Estimated by a model fitted to DFT

1. P-6m2 MoP(0001) on R-3m PtCoO2(0001): ML-predicted r2SCAN+rVV10 work of separation 6.58 J/m²
2. AlInP₂(100) [zincblende (110)] grown on ZnAl₂Te₄(100): ML-predicted r2SCAN+rVV10 work of separation 0.24 J/m²
3. Pm-3m ScAl3(110) on Pnma Nb2C(100): ML-predicted r2SCAN+rVV10 work of separation 3.62 J/m²
4. YPt₂(100) grown on CoB(210): ML-predicted r2SCAN+rVV10 work of separation 3.25 J/m²
5. WTe₂(001) grown on W₅Si₃(110): ML-predicted r2SCAN+rVV10 work of separation 1.14 J/m²
6. film of W(110) on Sb₂O₃(100): ML-predicted r2SCAN+rVV10 (remark: this method failed a lab check: a work of adhesion's change between two substrates) work of separation 0.88 J/m²
7. P63/mmc Ti3Al(10-10) on Pm-3m TbHg(110): ML-predicted r2SCAN+rVV10 work of separation 2.94 J/m²
8. ScRh₃(100) grown on Ti₂AlC(0001): ML-predicted r2SCAN+rVV10 work of separation 5.96 J/m²
9. Pt₅Se₄(001) grown on TmMg(110): ML-predicted r2SCAN+rVV10 work of separation 3.16 J/m²
10. Pm-3m RuAl(110) on I4/mcm SrS2(112): ML-predicted r2SCAN+rVV10 (remark: this method failed a lab check: work of separation) work of separation 2.15 J/m²
11. Pm-3m FeRh(110) on P-6m2 GaSe(0001): ML-predicted r2SCAN+rVV10 (remark: this method failed a lab check: work of separation) work of separation 0.63 J/m²
12. Fm-3m Pt(100) on R-3m KHoS2(10-14): ML-predicted r2SCAN+rVV10 (remark: this method failed a lab check: work of separation) work of separation 1.82 J/m²
13. film of Ca(001) on Al-terminated Nb₂AlC(0001): ML-predicted r2SCAN+rVV10 (remark: this method has passed no lab check, and failed one on pairs that react) work of separation 1.77 J/m²
14. tetragonal YSi₂(001) grown on MnTe(10-10): ML-predicted r2SCAN+rVV10 (remark: this method failed a lab check: work of separation) work of separation 0.8 J/m²
15. ZrRh₃(110) grown on NiS(10-11): ML-predicted r2SCAN+rVV10 work of separation 2.95 J/m²
16. CdF₂(111) grown on Al₅C₃N(0001): ML-predicted r2SCAN+rVV10 work of separation 0.89 J/m²